Surrogate-model predictions

Within surrogate r²SCAN+rVV10, a TaO2(100)/RuGa2(111) junction (remark: this method failed a lab check: work of separation) is found to have a work of separation W_sep of 1.68 J m-2. Within surrogate r²SCAN+rVV10, Pm-3m YbHg(100) on R-3 Mo3Te4(10-11) is found to have a work of separation W_sep of 2.28 J m-2.